# Estimates from a network trained on simulations (not simulated directly)

## orthorhombic ScIn2 (Cmcm, No. 63)
ML-r2SCAN results
resistivity times mean free path along best axis: 13 ×10⁻¹⁶ Ω m²

## tetragonal V4Mn5Si (P4/mmm, No. 123)
ML-r2SCAN results
universal anisotropy index: 0.18